Within ML-DFT-HSE06, a sulfur dopant on a phosphorus site (SP) in CaLiP [P-62m] (remark: further charges may be stable) is found to have a (+/0) level relative to the valence band maximum of 1.45 eV.